Mg4Co2Ir in R-3m | ML-DFT-r2SCAN | plasma frequency: 3.1 eV
NaLaBiSb3O11 in P23 | ML-DFT-r2SCAN | bulk modulus: 134 GPa
InSe(0001) (P6_3/mmc) covered by trigonal MgBr2(0001) | ML-r2SCAN+rVV10 (remark: this method failed a lab check) | work of separation: 0.2 J/m²
copper tungstate (CuWO4) in P-1 | ML-PBEsol+U | electronic permittivity: 5.8
La2AgSbS5 in Cmc2_1, sulfur interstitial (S_i) | ML-r2SCAN with HSE06 band edges (remark: further charges may be stable) | transition level above valence band (+1/0): 0.2 eV
bilayer Na2Sn(OH)6 | ML-r2SCAN+rVV10 (remark: this method failed a lab check) | work of separation: 0.43 J/m²
zinc selenide (ZnSe) in F-43m, indium incorporated on the zinc sublattice (In_Zn) | ML-DD-RSH-CAM (remark: further charges may be stable) | transition level above valence band (+1/0): 3.0 eV
amorphous Ge44Ga8S48 | an ML model of a learned potential | density: 3.7 g/cm³
glassy niobium zirconium silicon oxide (Zr/(Nb+Zr+Si) = 0.28, Si/(Nb+Zr+Si) = 0.17) | ML-r2SCAN+rVV10 (remark: a learned potential made the glass) | Young's modulus: 80 GPa
LiMgAsO4 in Pnma | ML-DFT-PBEsol | shear modulus: 51 GPa
glassy titanium magnesium tantalum oxide (Mg/(Ti+Mg+Ta) = 0.37, Ta/(Ti+Mg+Ta) = 0.08) | ML-r2SCAN+rVV10 (remark: a learned potential made the glass) | formation energy: -3.2 eV/atom
amorphous Ti57Al32Ta11 oxide | ML-r2SCAN+rVV10 (remark: a learned potential made the glass) | Young's modulus: 131 GPa
Mg3ZnNi6N2 in Cmmm | ML-DFT-r2SCAN | formation energy: -0.3 eV per atom
KCuAu2Zn2O6 in C2/m | ML-DFT-HSE06 | estimated band gap: 1.9 eV
TlMgNiTeO6 in P312 | ML-r2SCAN+U | mean electron effective mass: 2.1 electron masses
monoclinic La2Si2O7(001) with a L21 Co2FeAl(110) overlayer | ML-r2SCAN+rVV10 with HSE06 band edges (remark: this method failed a lab check) | electron barrier: 3.1 eV
TiAl3/α-Ga2O3(0001) stack | ML-r2SCAN with HSE06 band edges (remark: this method failed a lab check) | electron barrier: -0.1 eV
CuZn/N-terminated diamond(110) stack | ML-DFT-r2SCAN | interface energy: 5.1 J/m²
Tm3Al4 in Cmcm | ML-DFT-r2SCAN | resistivity at 300 K: 54 μΩ cm
crystalline Ni3Mo on a ZrO2 substrate | ML-DFT-r2SCAN (remark: a learned potential made the glass) | unrelaxed work of separation: 2.3 J/m²
melt-quenched amorphous Co–Ta–B (82 at.% Co, 4 at.% Ta and 14 at.% B) | ML-DFT-r2SCAN (remark: a learned potential made the glass) | density: 9.2 g/cm³
lithium thallium sulfide LiTlS2 in I-42d | ML-HSEsol | static dielectric constant: 10
cesium silver cadmium bromide CsAgCdBr4 in P2_1/m | ML-r2SCAN+rVV10 | hole mass: 1.6 m_e
niobium manganese antimonide NbMnSb in P-62m, (11-21) surface | ML-DFT-r2SCAN | adsorption energy of N by r2SCAN: -1.8 eV